A fitted model's guesses for possibly hypothetical materials:

When tetragonal CsKMgF$_{4}$ (space group I4mm, No. 107) is calculated with ML-r²SCAN, the m$_{h}$* is 5.1 m_0. We ran ML-r²SCAN+rVV10 on triclinic FrNa$_{2}$In$_{4}$Ag$_{5}$Te$_{4}$As$_{4}$ (space group P$\bar{1}$, No. 2) and found that its m$_{h}$* is 0.47 m_0. When orthorhombic Gd$_{2}$VO$_{5}$ (space group Pnma, No. 62) is calculated with ML-r²SCAN, without spin-orbit coupling, averaged at 300 K, over all directions, the ⟨m$_{h}$*⟩ is 8.8 m_0. We ran ML-r²SCAN on monoclinic LiAsSeO$_{6}$ (space group P2$_{1}$/c, No. 14) and found that its m$_{h}$* is 5.8 m_0. When trigonal SrPaIrO$_{6}$ (space group P$\bar{3}$1c, No. 163) is calculated with ML-r²SCAN, the m$_{h}$* is 5.6 m_0. We ran ML-r²SCAN on trigonal FrNi$_{5}$V$_{3}$O$_{13}$ (space group P3m1, No. 156) and found that its m$_{h}$* is 6.5 m_0. We ran ML-r²SCAN on tetragonal Be$_{2}$SnSiAs$_{4}$ (space group I$\bar{4}$, No. 82) and found that its m$_{h}$* is 0.33 m_0. We ran ML-r²SCAN+U on orthorhombic SnCoO$_{4}$ (space group Cmmm, No. 65) and found that its m$_{h}$* is 1.89 m_0. We ran ML-r²SCAN+rVV10 on B12H8Br2CoO4 (space group Pnnm) and found that its m$_{h}$* is 8.5 m_0. When La2NTeF (space group I-4m2) is calculated with ML-r²SCAN, the m$_{h}$* is 0.93 m_0. When rhombohedral La$_{4}$Sc$_{3}$TaO$_{13}$ (space group R3m, No. 160) is calculated with ML-r²SCAN, the m$_{h}$* is 2.90 m_0. When ZrPN3 (space group C2/c) is calculated with ML-r²SCAN, the m$_{h}$* is 1.36 m_0. When Cs24SeS3Br8O4 (space group Fm-3m) is calculated with ML-r²SCAN, the m$_{h}$* is 7.5 m_0. We ran ML-r²SCAN+rVV10 on RbLaS2 (space group R-3m) and found that its m$_{h}$* is 1.57 m_0. We ran ML-r²SCAN+rVV10 on monoclinic CsAcSnS$_{3}$ (space group P2$_{1}$/m, No. 11) and found that its m$_{h}$* is 1.35 m_0. We ran ML-r²SCAN on Sm3NSe3 (space group Pnma) and found that its m$_{h}$* is 1.06 m_0.